ML-r²SCAN+U+rVV10 gives Mg7Co8Cu8F47 in C2/c a CBM effective mass of 19 m0. ML-r2SCAN predicts that Gd2Cu2O5 in C2/m has a CBM effective mass of 3 m0. ML-r²SCAN+rVV10 gives C6H4ClN3O4 in P2_1 a CBM effective mass of 7 m0. ML-r2SCAN gives ZnTeO4 in Pnc2 a CBM effective mass of 0.3 m0. ML-r2SCAN predicts that Cs2Rb2Re2O9 in P31m has a CBM effective mass of 9 m0. ML-r2SCAN predicts that Ag2ZnSiTe3S in Cm has a CBM effective mass of 0.18 m0. ML-r2SCAN gives CsAc4H11Se2 in P-1 a CBM effective mass of 1.1 m0. ML-r2SCAN predicts that Ba4Y2O7 in P21/c has a CBM effective mass of 0.8 m0. ML-r2SCAN gives Na3CrH7 in Cm a CBM effective mass of 1.5 m0. ML-r²SCAN+U+rVV10 gives La2MnHfO6 in P2_1/c a CBM effective mass of 4 m0. ML-r2SCAN predicts that Rb2Ni3S4 in Fmmm has a CBM effective mass of 1.3 m0. ML-r2SCAN predicts that Rb2Cd3(SeO3)4 in P-1 has a CBM effective mass of 1.6 m0. ML-r²SCAN+rVV10 predicts that sodium trichloromercurate (NaHgCl3) in Pnma has a CBM effective mass of 0.6 m0. ML-r²SCAN+U gives Cu5Ge3PbO10 in P6_3 a CBM effective mass of 6 m0. ML-r2SCAN predicts that Rb4MgCdSn2 in C2/m has a CBM effective mass of 0.5 m0. ML-r2SCAN gives magnesium metatitanate (MgTiO3) in C2 a CBM effective mass of 4 m0. ML-r2SCAN predicts that SrMgSe2 in P4/mmm has a CBM effective mass of 0.26 m0. ML-r²SCAN+rVV10 gives C8H9N3 in C2/m a CBM effective mass of 4 m0. ML-r2SCAN gives Ba2Sr2Y3BiS10 in C2/m a CBM effective mass of 0.7 m0. ML-r²SCAN+U gives MnF3 in P21/c a CBM effective mass of 2.1 m0. ML-r²SCAN, without spin-orbit coupling, over all directions predicts that Sr2(PO4)I in P2_1/c has a CBM effective mass of 0.4 m0. ML-r²SCAN+rVV10 predicts that B11H10BrN3O in P-1 has a CBM effective mass of 6 m0. ML-r2SCAN predicts that Ta5Tl3Ga2F30 in Cm has a CBM effective mass of 15 m0. ML-r2SCAN predicts that ScZr3N5 in Cmcm has a CBM effective mass of 0.5 m0. ML-r2SCAN gives MgGaSb in F-43m a CBM effective mass of 0.21 m0. ML-r2SCAN gives La3Ga2BO9 in P-3m1 a CBM effective mass of 0.7 m0. ML-r²SCAN+rVV10 predicts that Ca2HBr2F in P4_2/nmc has a CBM effective mass of 0.8 m0. ML-r²SCAN+rVV10 gives H24C15N4O7 in P2_1 a CBM effective mass of 14 m0. ML-r²SCAN+rVV10 gives LaHBr2 in Cm a CBM effective mass of 3 m0. ML-r2SCAN gives Cs2LiScF6 in P-42m a CBM effective mass of 14 m0. ML-r²SCAN+rVV10 predicts that Re2BrCl7 in P2_1/c has a CBM effective mass of 14 m0. ML-r²SCAN+U predicts that K2CeTa5O15 in P4/mbm has a CBM effective mass of 0.8 m0.